Machine-learning estimates, not calculations

formula	system	theory	binding energy (positive if they attract) (Fermi level at mid-gap) [eV]
monoclinic HfO2	V_O-Li_i pair	estimated HSE06	-0.17